A fitted model's guesses for known or invented materials

compound, theory, remark, work of separation [J m⁻²]
SrO2(001) [I4/mmm]/Ca4Sb2O(001) [I4/mmm], ML-r²SCAN+rVV10, this method failed a lab check, 0.72
Nb3B2(100) [P4/mbm]/MgCl2(0001) [P-3m1], ML-r²SCAN+rVV10, this method failed a lab check, 0.40
La3TaO7(110) [Cmcm]/CuBSe2(110) [I-42d], ML-r²SCAN+rVV10, this method failed a lab check, 0.91
HgF2(111) [Fm-3m]/CaS(100) [Fm-3m], ML-r²SCAN+rVV10, this method failed a lab check, 1.39
SiGe(110) [F-43m]/Cs2PbCl6(110) [Fm-3m], ML-r²SCAN+rVV10, this method failed a lab check, 1.30
LaZn5(11-21) [P6/mmm]/GaSb(110) [F-43m], ML-r²SCAN+rVV10, this method failed a lab check, 1.40
"Fm-3m CdF2(110) on Fd-3m Ge(110), fit 2", ML-r²SCAN+rVV10, this method failed a lab check, 1.23
Pt(110) [Fm-3m]/FeP2(101) [Pnnm], ML-r²SCAN+rVV10, this method failed a lab check, 3.92